Q: What does an ML model of a dielectric-dependent hybrid+SOC give for the SrSnO<sub>3</sub>/Ba<sub>0.5</sub>Pb<sub>0.5</sub>Sn<sub>0.25</sub>Ti<sub>0.75</sub>O<sub>3</sub> heterojunction (substrate: KNbO<sub>3</sub>(001)) (remark: this method failed a lab check)?
A: The conduction band offset ΔE<sub>c</sub> (positive if lower in SrSnO<sub>3</sub>) is -0.37 eV.

Q: What does an ML model of a dielectric-dependent hybrid+SOC give for the Ca<sub>0.5</sub>Pb<sub>0.5</sub>Zr<sub>0.25</sub>Hf<sub>0.75</sub>O<sub>3</sub>/La<sub>0.5</sub>Bi<sub>0.5</sub>Sc<sub>0.5</sub>Dy<sub>0.5</sub>O<sub>3</sub> heterojunction (substrate: La<sub>0.5</sub>Bi<sub>0.5</sub>Sc<sub>0.5</sub>Lu<sub>0.5</sub>O<sub>3</sub>(001)) (remark: this method failed a lab check)?
A: The conduction band offset ΔE<sub>c</sub> (positive if lower in Ca<sub>0.5</sub>Pb<sub>0.5</sub>Zr<sub>0.25</sub>Hf<sub>0.75</sub>O<sub>3</sub>) is -0.71 eV.

Task: estimate the ML model of a dielectric-dependent hybrid+SOC result for the β-Ga<sub>2</sub>O<sub>3</sub>/β-AlIn<sub>x</sub>Ga<sub>1−x</sub>O<sub>3</sub> (x = 0.25) heterojunction (substrate: β-AlGaO<sub>3</sub>(010)) (remark: this method failed a lab check).
Answer: conduction band offset ΔE<sub>c</sub> (positive if lower in β-Ga<sub>2</sub>O<sub>3</sub>) 0.61 eV

Task: estimate the ML model of a dielectric-dependent hybrid+SOC result for the β-AlGaO<sub>3</sub>/β-Al<sub>0.75</sub>In<sub>0.5</sub>Ga<sub>0.75</sub>O<sub>3</sub> heterojunction (substrate: β-Al<sub>0.25</sub>Ga<sub>1.75</sub>O<sub>3</sub>(010)) (remark: this method failed a lab check).
Answer: conduction band offset ΔE<sub>c</sub> (positive if lower in β-AlGaO<sub>3</sub>) -1.19 eV

Q: What does an ML model of a dielectric-dependent hybrid+SOC give for KSbO3/Ba0.5Ca0.5Zr0.25Hf0.75O3 on SrTiO3(001) (remark: this method failed a lab check)?
A: The conduction band offset ΔE<sub>c</sub> (positive if lower in KSbO<sub>3</sub>) is 3.95 eV.

Q: What does an ML model of a dielectric-dependent hybrid+SOC give for the La<sub>x</sub>Bi<sub>1−x</sub>AlO<sub>3</sub> (x = 0.5)/Ba<sub>0.5</sub>Pb<sub>0.5</sub>Zr<sub>0.75</sub>Ge<sub>0.25</sub>O<sub>3</sub> heterojunction (substrate: YLuO<sub>3</sub>(001)) (remark: this method failed a lab check)?
A: The conduction band offset ΔE<sub>c</sub> (positive if lower in La<sub>0.5</sub>Bi<sub>0.5</sub>AlO<sub>3</sub>) is 0.56 eV.

Task: estimate the ML model of a dielectric-dependent hybrid+SOC result for the β-Ga<sub>2</sub>O<sub>3</sub>/β-InScO<sub>3</sub> heterojunction (substrate: β-Ga<sub>2</sub>O<sub>3</sub>(001)) (remark: this method failed a lab check).
Answer: conduction band offset ΔE<sub>c</sub> (positive if lower in β-Ga<sub>2</sub>O<sub>3</sub>) 0.37 eV

Q: What does an ML model of a dielectric-dependent hybrid+SOC give for NaTaO3/BiGaO3 on SrTiO3(001) (remark: this method failed a lab check)?
A: The conduction band offset ΔE<sub>c</sub> (positive if lower in NaTaO<sub>3</sub>) is -0.04 eV.

Task: estimate the ML model of a dielectric-dependent hybrid+SOC result for the LaAl<sub>x</sub>Y<sub>1−x</sub>O<sub>3</sub> (x = 0.75)/YScO<sub>3</sub> heterojunction (substrate: SrTiO<sub>3</sub>(001)) (remark: this method failed a lab check).
Answer: conduction band offset ΔE<sub>c</sub> (positive if lower in LaAl<sub>0.75</sub>Y<sub>0.25</sub>O<sub>3</sub>) 0.51 eV

Task: estimate the ML model of a dielectric-dependent hybrid+SOC result for the β-(Al<sub>x</sub>Ga<sub>1−x</sub>)<sub>2</sub>O<sub>3</sub> (x = 0.75)/β-(Al<sub>x</sub>Ga<sub>1−x</sub>)<sub>2</sub>O<sub>3</sub> (x = 0.625) heterojunction (substrate: β-Ga<sub>2</sub>O<sub>3</sub>(001)) (remark: this method failed a lab check).
Answer: conduction band offset ΔE<sub>c</sub> (positive if lower in β-Al<sub>1.5</sub>Ga<sub>0.5</sub>O<sub>3</sub>) -0.17 eV

Task: estimate the ML model of a dielectric-dependent hybrid+SOC result for the PbZr<sub>x</sub>Ge<sub>1−x</sub>O<sub>3</sub> (x = 0.25)/KNbO<sub>3</sub> heterojunction (substrate: NaTa<sub>0.5</sub>Sb<sub>0.5</sub>O<sub>3</sub>(001)) (remark: this method failed a lab check).
Answer: conduction band offset ΔE<sub>c</sub> (positive if lower in PbZr<sub>0.25</sub>Ge<sub>0.75</sub>O<sub>3</sub>) -1.07 eV

Q: What does an ML model of a dielectric-dependent hybrid+SOC give for the K<sub>x</sub>Ag<sub>1−x</sub>TaO<sub>3</sub> (x = 0.5)/La<sub>x</sub>Bi<sub>1−x</sub>ScO<sub>3</sub> (x = 0.5) heterojunction (substrate: KTaO<sub>3</sub>(001)) (remark: this method failed a lab check)?
A: The conduction band offset ΔE<sub>c</sub> (positive if lower in K<sub>0.5</sub>Ag<sub>0.5</sub>TaO<sub>3</sub>) is 0.96 eV.

Task: estimate the ML model of a dielectric-dependent hybrid+SOC result for the PbHfO<sub>3</sub>/NaNbO<sub>3</sub> heterojunction (substrate: NdGaO<sub>3</sub>(001)) (remark: this method failed a lab check).
Answer: conduction band offset ΔE<sub>c</sub> (positive if lower in PbHfO<sub>3</sub>) -0.72 eV

Q: What does an ML model of a dielectric-dependent hybrid+SOC give for the BaHf<sub>x</sub>Ge<sub>1−x</sub>O<sub>3</sub> (x = 0.5)/KTa<sub>x</sub>Nb<sub>1−x</sub>O<sub>3</sub> (x = 0.75) heterojunction (substrate: KTaO<sub>3</sub>(001)) (remark: this method failed a lab check)?
A: The conduction band offset ΔE<sub>c</sub> (positive if lower in BaHf<sub>0.5</sub>Ge<sub>0.5</sub>O<sub>3</sub>) is -2.88 eV.

Task: estimate the ML model of a dielectric-dependent hybrid+SOC result for the KTa<sub>x</sub>Nb<sub>1−x</sub>O<sub>3</sub> (x = 0.75)/KNbO<sub>3</sub> heterojunction (substrate: KTa<sub>0.5</sub>Sb<sub>0.5</sub>O<sub>3</sub>(001)) (remark: this method failed a lab check).
Answer: conduction band offset ΔE<sub>c</sub> (positive if lower in KTa<sub>0.75</sub>Nb<sub>0.25</sub>O<sub>3</sub>) -0.45 eV

Task: estimate the ML model of a dielectric-dependent hybrid+SOC result for the YScO<sub>3</sub>/AgNbO<sub>3</sub> heterojunction (substrate: KTaO<sub>3</sub>(001)) (remark: this method failed a lab check).
Answer: conduction band offset ΔE<sub>c</sub> (positive if lower in YScO<sub>3</sub>) -3.49 eV

Task: estimate the ML model of a dielectric-dependent hybrid+SOC result for BaTiO3/Sr0.5Pb0.5HfO3 on KTaO3(001) (remark: this method failed a lab check).
Answer: conduction band offset ΔE<sub>c</sub> (positive if lower in BaTiO<sub>3</sub>) 1.21 eV

Q: What does an ML model of a dielectric-dependent hybrid+SOC give for KTa0.5Sb0.5O3/LaGa0.75Sc0.25O3 on BaTiO3(001) (remark: this method failed a lab check)?
A: The conduction band offset ΔE<sub>c</sub> (positive if lower in KTa<sub>0.5</sub>Sb<sub>0.5</sub>O<sub>3</sub>) is 1.79 eV.

Q: What does an ML model of a dielectric-dependent hybrid+SOC give for Ba0.5Sr0.5Zr0.5Hf0.5O3/SrSnO3 on Ba0.5Pb0.5Sn0.5Ti0.5O3(001) (remark: this method failed a lab check)?
A: The conduction band offset ΔE<sub>c</sub> (positive if lower in Ba<sub>0.5</sub>Sr<sub>0.5</sub>Zr<sub>0.5</sub>Hf<sub>0.5</sub>O<sub>3</sub>) is -1.75 eV.

Task: estimate the ML model of a dielectric-dependent hybrid+SOC result for the NaTa<sub>x</sub>Sb<sub>1−x</sub>O<sub>3</sub> (x = 0.25)/NaSbO<sub>3</sub> heterojunction (substrate: KTaO<sub>3</sub>(001)) (remark: this method failed a lab check).
Answer: conduction band offset ΔE<sub>c</sub> (positive if lower in NaTa<sub>0.25</sub>Sb<sub>0.75</sub>O<sub>3</sub>) -0.99 eV

Q: What does an ML model of a dielectric-dependent hybrid+SOC give for the LaAlO<sub>3</sub>/LaAl<sub>x</sub>Sc<sub>1−x</sub>O<sub>3</sub> (x = 0.25) heterojunction (substrate: SrTiO<sub>3</sub>(001)) (remark: this method failed a lab check)?
A: The conduction band offset ΔE<sub>c</sub> (positive if lower in LaAlO<sub>3</sub>) is 0.86 eV.

Task: estimate the ML model of a dielectric-dependent hybrid+SOC result for the Ba<sub>0.5</sub>Ca<sub>0.5</sub>Zr<sub>0.75</sub>Ge<sub>0.25</sub>O<sub>3</sub>/La<sub>x</sub>Bi<sub>1−x</sub>InO<sub>3</sub> (x = 0.5) heterojunction (substrate: NdScO<sub>3</sub>(001)) (remark: this method failed a lab check).
Answer: conduction band offset ΔE<sub>c</sub> (positive if lower in Ba<sub>0.5</sub>Ca<sub>0.5</sub>Zr<sub>0.75</sub>Ge<sub>0.25</sub>O<sub>3</sub>) -0.53 eV

Task: estimate the ML model of a dielectric-dependent hybrid+SOC result for KTaO3/BaZr0.75Sn0.25O3 on SrTiO3(001) (remark: this method failed a lab check).
Answer: conduction band offset ΔE<sub>c</sub> (positive if lower in KTaO<sub>3</sub>) 1.92 eV

Q: What does an ML model of a dielectric-dependent hybrid+SOC give for the BaHf<sub>x</sub>Ti<sub>1−x</sub>O<sub>3</sub> (x = 0.75)/BaZr<sub>x</sub>Sn<sub>1−x</sub>O<sub>3</sub> (x = 0.5) heterojunction (substrate: LaGa<sub>0.75</sub>Sc<sub>0.25</sub>O<sub>3</sub>(001)) (remark: this method failed a lab check)?
A: The conduction band offset ΔE<sub>c</sub> (positive if lower in BaHf<sub>0.75</sub>Ti<sub>0.25</sub>O<sub>3</sub>) is 1.98 eV.

Task: estimate the ML model of a dielectric-dependent hybrid+SOC result for the Sr<sub>x</sub>Pb<sub>1−x</sub>HfO<sub>3</sub> (x = 0.5)/SrHf<sub>x</sub>Sn<sub>1−x</sub>O<sub>3</sub> (x = 0.5) heterojunction (substrate: BaSnO<sub>3</sub>(001)) (remark: this method failed a lab check).
Answer: conduction band offset ΔE<sub>c</sub> (positive if lower in Sr<sub>0.5</sub>Pb<sub>0.5</sub>HfO<sub>3</sub>) 0.98 eV

Q: What does an ML model of a dielectric-dependent hybrid+SOC give for PbZrO3/Ba0.5Sr0.5HfO3 on PrScO3(001) (remark: this method failed a lab check)?
A: The conduction band offset ΔE<sub>c</sub> (positive if lower in PbZrO<sub>3</sub>) is 1.39 eV.

Task: estimate the ML model of a dielectric-dependent hybrid+SOC result for the AgNbO<sub>3</sub>/PbHf<sub>x</sub>Ti<sub>1−x</sub>O<sub>3</sub> (x = 0.5) heterojunction (substrate: SrTiO<sub>3</sub>(001)) (remark: this method failed a lab check).
Answer: conduction band offset ΔE<sub>c</sub> (positive if lower in AgNbO<sub>3</sub>) 1.04 eV

Task: estimate the ML model of a dielectric-dependent hybrid+SOC result for the LaAlO<sub>3</sub>/Ca<sub>0.5</sub>Pb<sub>0.5</sub>Sn<sub>0.5</sub>Ti<sub>0.5</sub>O<sub>3</sub> heterojunction (substrate: LSAT(001)) (remark: this method failed a lab check).
Answer: conduction band offset ΔE<sub>c</sub> (positive if lower in LaAlO<sub>3</sub>) -0.93 eV

Task: estimate the ML model of a dielectric-dependent hybrid+SOC result for the YInO<sub>3</sub>/K<sub>0.5</sub>Ag<sub>0.5</sub>Ta<sub>0.25</sub>Nb<sub>0.75</sub>O<sub>3</sub> heterojunction (substrate: Y<sub>0.5</sub>Bi<sub>0.5</sub>Ga<sub>0.75</sub>Lu<sub>0.25</sub>O<sub>3</sub>(001)) (remark: this method failed a lab check).
Answer: conduction band offset ΔE<sub>c</sub> (positive if lower in YInO<sub>3</sub>) -2.02 eV

Q: What does an ML model of a dielectric-dependent hybrid+SOC give for the LaAl<sub>x</sub>Sc<sub>1−x</sub>O<sub>3</sub> (x = 0.5)/KTa<sub>x</sub>Nb<sub>1−x</sub>O<sub>3</sub> (x = 0.5) heterojunction (substrate: SrTiO<sub>3</sub>(001)) (remark: this method failed a lab check)?
A: The conduction band offset ΔE<sub>c</sub> (positive if lower in LaAl<sub>0.5</sub>Sc<sub>0.5</sub>O<sub>3</sub>) is -3.18 eV.

Q: What does an ML model of a dielectric-dependent hybrid+SOC give for β-Al0.25In0.5Ga1.25O3/β-Al1.25In0.5Ga0.25O3 on β-Al1.5In0.5O3(010) (remark: this method failed a lab check)?
A: The conduction band offset ΔE<sub>c</sub> (positive if lower in β-Al<sub>0.25</sub>In<sub>0.5</sub>Ga<sub>1.25</sub>O<sub>3</sub>) is 0.71 eV.

Task: estimate the ML model of a dielectric-dependent hybrid+SOC result for the NaTaO<sub>3</sub>/K<sub>x</sub>Na<sub>1−x</sub>NbO<sub>3</sub> (x = 0.5) heterojunction (substrate: NaTaO<sub>3</sub>(001)) (remark: this method failed a lab check).
Answer: conduction band offset ΔE<sub>c</sub> (positive if lower in NaTaO<sub>3</sub>) -1.00 eV